Approximate values from a learned model for materials that may not exist:

[ML-r2SCAN+rVV10] Os(0001) on Al-ended AlB2(10−14) (aluminium diboride structure) (remark: this method failed a lab check): work of adhesion (at most twice the metal's surface energy) = 3.89 J/m²
[ML-r2SCAN+rVV10] Ga(010)/C(110) (diamond structure) interface (remark: this method failed a lab check): work of adhesion (at most twice the metal's surface energy) = 2.57 J/m²